Machine-learning estimates, not calculations

We ran ML-estimated HSE06 on one O atom in place of a host In atom and an interstitial Cu atom on neighbouring sites in bixbyite In2O3 (remark: shallow levels aren't counted) and found that its transition level above valence band (+1/0) is 2.02 eV.
We ran estimated HSE06 on a C interstitial beside a N atom occupying an O site in rutile TiO2 in P42/mnm (remark: shallow levels aren't counted) and found that its E(+3/+1) − E_VBM is 2.31 eV.
We ran ML-estimated HSE06 on one Be atom in place of a host Hf atom immediately neighbouring In at a site normally held by Hf in monoclinic HfO2 in P21/c and found that its stabilization energy of the pair in Be_Hf(+1) + In_Hf(-1) → Be_Hf–In_Hf(0) is 1.11 eV.
When the first-neighbour pair formed by the N_O substitutional defect and the Ba-on-Si substitution in alpha-quartz SiO2 is calculated with ML-estimated HSE06 (remark: shallow levels aren't counted), the transition level above valence band (-2/-3) is 5.81 eV.
When the Mg_C–V_C complex in the -2 charge state in SiC in F-43m (3C) is calculated with ML-r2SCAN, the migration energy is 4.67 eV.
When the S_O-V_O pair, q = -2 in α-Al2O3 is calculated with surrogate r2SCAN, the migration barrier is 5.25 eV.
When migration of interstitial bromine in BN in F-43m (zinc-blende, charge +1) is calculated with ML-predicted r2SCAN, the migration barrier is 2.75 eV.
When the first-neighbour pair formed by W at a site normally held by Hf and Ta on the Hf sublattice in HfZrO4 in Pc (an ordered alloy) is calculated with ML-HSE06, the defect-pair binding energy for Ta_Hf(0) + W_Hf(0) → Ta_Hf–W_Hf(0) is 0.22 eV.
When the Mn interstitial and the Ag_Si substitutional defect side by side in silicon is calculated with ML-HSE06 (remark: shallow levels aren't counted), the 0/-1 level below the conduction band minimum is 0.17 eV.
When the Mn_i-O_i complex in β-Ga2O3 is calculated with estimated HSE06 (remark: shallow levels aren't counted), the energy of the +2/+1 transition below the conduction band bottom is 2.35 eV.
We ran ML-predicted HSE06 on the Zr-on-Ga substitution as a nearest neighbour of the S-on-N substitution in wurtzite GaN and found that its association energy for S_N(+1) + Zr_Ga(+1) → S_N–Zr_Ga(+2) is -0.73 eV.
We ran surrogate HSE06 on Ca on In's site next to Sc on In's site in CuAu-I ordered InGaAs2 in P-4m2 (an ordered alloy) and found that its binding energy associated with Ca_In(-1) + Sc_In(0) → Ca_In–Sc_In(-1) is -0.02 eV.
When the Li interstitial immediately neighbouring B at a site normally held by Si in sinoite (Si2N2O) is calculated with estimated HSE06, the binding energy associated with B_Si(-1) + Li_i(-1) → B_Si–Li_i(-2) is -0.31 eV.
When a nearest-neighbor pair of a Mn_i interstitial and Sn on the La site in rhombohedral LaAlO3 is calculated with ML-HSE06, the binding energy of the pair in charge state -1 is 0.91 eV.
When a complex of the S-on-P substitution and substitutional Mo on the In site at nearest-neighbour separation in zinc-blende InP in F-43m is calculated with ML-predicted HSE06 (remark: shallow levels aren't counted), the transition level above valence band (+2/+1) is 0.72 eV.
When F on O's site next to interstitial O in monoclinic ZrO2 is calculated with surrogate HSE06, the neutral complex dissociation energy is 2.69 eV.
We ran ML-r2SCAN on the W interstitial with charge +4 in quartz-type GeO2 and found that its migration barrier is 1.44 eV.
We ran ML-predicted HSE06 on Fe on W's site next to Re on W's site in bulk 2H-WSe2 and found that its binding energy (positive if they attract) (between neutral defects) is 0.09 eV.